Approximate values from a learned model for known or invented materials.

Compound  Theory  Remark  DC dielectric constant
amorphous Ga76B24  ML-DFT-r2SCAN  a learned potential made the glass  18
amorphous 59.6SiO2·22.3ZrO2·6.4Nb2O5·11.7TiO2  ML-DFT-r2SCAN  a learned potential made the glass  8
amorphous Sr50Al29Si21 oxide  ML-DFT-r2SCAN  a learned potential made the glass  10
amorphous 69.4Al2O3·15.7Y2O3·14.8TiO2  ML-DFT-r2SCAN  a learned potential made the glass  11
amorphous Ge65Al35 oxide  ML-DFT-r2SCAN  a learned potential made the glass  7.2
amorphous Al46C14N30H10 (mass density 2.235 g cm⁻³)  ML-DFT-r2SCAN  a learned potential made the glass  8
amorphous 52SiO2·38TiO2·10ZrO2  ML-DFT-r2SCAN  a learned potential made the glass  9
amorphous Y64Si29Al7 oxide  ML-DFT-r2SCAN  a learned potential made the glass  13
amorphous 49.4ZrO2·35.6WO3·14.9Ga2O3  ML-DFT-r2SCAN  a learned potential made the glass  14
amorphous Al0.71Lu0.29O0.6N0.6  ML-DFT-r2SCAN  a learned potential made the glass  12
amorphous 47.6Bi2O3·41.3HfO2·11.1Ta2O5  ML-DFT-r2SCAN  a learned potential made the glass  25
amorphous 59ZrO2·24SiO2·17MgO  ML-DFT-r2SCAN  a learned potential made the glass  16